a-As0.35Si0.34Te0.28Se0.03
functional: ML-DFT-HSE06
remark: a learned potential made the glass
estimated band gap excluding tail states: 1.73 eV

Mg2HfY2Sb3 (P63/mcm)
functional: ML-r2SCAN+rVV10
enthalpy of formation: -0.74 eV atom⁻¹

In0.5625Ga0.4375As0.1875P0.8125/In0.0625Al0.9375As0.625Sb0.375 on GaSb(001)
functional: ML-HSE06 + spin-orbit coupling
remark: this method failed a lab check
band offset CBM(In0.0625Al0.9375As0.625Sb0.375) − CBM(In0.5625Ga0.4375As0.1875P0.8125): 0.62 eV

Ag2Cs2GeTe4 (Fmm2)
functional: ML-DFT-r2SCAN
optical dielectric constant calculated with r2SCAN: 6.77

a-Se0.68Ge0.22In0.1
functional: ML-r2SCAN with HSE06's shift
remark: a learned potential made the glass; this method failed a lab check
estimated Tauc-plot optical bandgap: 1.61 eV

InScZnTe3 (P21/m)
functional: ML-HSEsol
ε(0): 29.1

Ga2Ti2N (20-23) surface (P63/mmc)
functional: ML-DFT-r2SCAN
γ_surf: 1.54 J/m2

a-Al0.51Te0.25Ge0.24
functional: ML-r2SCAN+rVV10
remark: a learned potential made the glass
mass density (ρ): 4.37 g/cc

Sc2SiZn2 (221) surface (P4/mbm)
functional: ML-DFT-r2SCAN
γ_surf: 1.45 J/m2

Fe2DyBaO5 (012) surface (Pmma), from the bulk band edges
functional: ML-r2SCAN+U
remark: 4f levels left out
ionization potential (IP): 3.75 eV

Sn13H18BrNO (P21)
functional: ML-DFT-HSE06
estimated bandgap energy: 1.84 eV

a-Nb0.7Ti0.3O2.35
functional: ML-r2SCAN+rVV10
remark: a learned potential made the glass
mass density (ρ): 4.21 g/cc